{"formula": "tetragonal Sn(100) on a tetragonal CuInS2(110) substrate", "xc": "ML-r2SCAN+rVV10", "remark": "this method failed a lab check", "work of interfacial separation [J/m2]": 0.65}